Q: What does ML-DFT-r2SCAN give for BaPtAuIn (space group R3m)?
A: The reflectance at a wavelength of 650 nm is 59.5 %.

Task: estimate the ML-r2SCAN+U result for Sr3Cr2PtO9 (space group P-3m1).
Answer: spin polarization P at the Fermi energy 88 %

Q: What does ML-r2SCAN+rVV10 give for the beryllium oxide (10−10)/aluminum(001) interface (remark: this method failed a lab check)?
A: The equilibrium wetting angle θeq is 132 °.

Q: What does ML-DFT-r2SCAN give for InCr2S4 (space group Fd-3m)?
A: The vibrational contribution to the free energy at 200 K is 24.3 meV atom⁻¹.